Surrogate-model predictions

[ML-predicted HSE06] 4H-SiC, Ga substituting for Si directly beside N at an interstitial site: binding energy (positive if they attract) (Fermi level at the conduction band's bottom) = -0.55 eV